Learned estimates of DFT results for known or invented materials (not calculations):

With ML-r2SCAN with HSE06's shift, we obtain for Hf₀.₄Al₀.₃₆Zr₀.₂₄OxNy glass (N/(N+O) = 0.28) (remark: a learned potential made the glass; this method failed a lab check) a refractive index at 633 nm of 2.20.
Calculations on Sn₀.₄Si₀.₃₄Ga₀.₁₄In₀.₁₂O₁.₈₇ glass with ML-r2SCAN with HSE06's shift (remark: a learned potential made the glass; this method failed a lab check) yield a refractive index at 633 nm of 1.83.
Calculations on amorphous Zn79In11Sb10 oxide with ML-r2SCAN with HSE06's shift (remark: a learned potential made the glass; this method failed a lab check) yield a refractive index at 633 nm of 2.09.
With ML-r2SCAN with HSE06's shift, we obtain for Y₀.₇₇Hf₀.₁₉Si₀.₀₄OxNy glass (N/(N+O) = 0.12) (remark: a learned potential made the glass; this method failed a lab check) a refractive index at 633 nm of 2.07.
Calculations on Te₀.₆₅B₀.₁₆Ta₀.₁₂Hf₀.₀₇O₁.₉₈ glass with ML-r2SCAN with HSE06's shift (remark: a learned potential made the glass; this method failed a lab check) yield a refractive index at 633 nm of 2.09.
Calculations on In₀.₄₁Zn₀.₄Si₀.₁₉O₁.₃₉₅ glass with ML-r2SCAN with HSE06's shift (remark: a learned potential made the glass; this method failed a lab check) yield a refractive index at 633 nm of 1.94.
With ML-r2SCAN with HSE06's shift, we obtain for Pb₀.₅₆Ta₀.₃₂Hf₀.₁₂O₁.₆ glass (remark: a learned potential made the glass; this method failed a lab check) a refractive index at 633 nm of 2.23.
With ML-r2SCAN with HSE06's shift, we obtain for Al₀.₈N₀.₂ glass (2.442 g/cc) (remark: a learned potential made the glass; this method failed a lab check) a refractive index at 633 nm of 3.3.
Calculations on Hf₀.₄₂Y₀.₂₇Zr₀.₁₆Sr₀.₁₅O₁.₇₁₅ glass with ML-r2SCAN with HSE06's shift (remark: a learned potential made the glass; this method failed a lab check) yield a refractive index at 633 nm of 2.01.
Calculations on (In2O3)0.562(SiO2)0.234(HfO2)0.203 glass with ML-r2SCAN with HSE06's shift (remark: a learned potential made the glass; this method failed a lab check) yield a refractive index at 633 nm of 2.00.
With ML-r2SCAN with HSE06's shift, we obtain for Sn₀.₆₃In₀.₁₅Zn₀.₁₂Sr₀.₁O₁.₇₀₅ glass (remark: a learned potential made the glass; this method failed a lab check) a refractive index at 633 nm of 2.05.
Calculations on Zr₀.₆₆Si₀.₃₄O₂ glass with ML-r2SCAN with HSE06's shift (remark: a learned potential made the glass; this method failed a lab check) yield a refractive index at 633 nm of 1.95.
Calculations on Ta₀.₅₅Ba₀.₃₈Sc₀.₀₇OxNy glass (N/(N+O) = 0.45) with ML-r2SCAN with HSE06's shift (remark: a learned potential made the glass; this method failed a lab check) yield a refractive index at 633 nm of 2.18.
Calculations on La₀.₅₄Lu₀.₄₆O₁.₅ glass with ML-r2SCAN with HSE06's shift (remark: a learned potential made the glass; this method failed a lab check) yield a refractive index at 633 nm of 2.04.
With ML-r2SCAN with HSE06's shift, we obtain for amorphous Si87B13 oxynitride with 20% N (remark: a learned potential made the glass; this method failed a lab check) a refractive index at 633 nm of 1.56.
With ML-r2SCAN with HSE06's shift, we obtain for Si–C glass (70 at.% Si and 30 at.% C, 2.598 g/cc) (remark: a learned potential made the glass; this method failed a lab check) a refractive index at 633 nm of 3.5.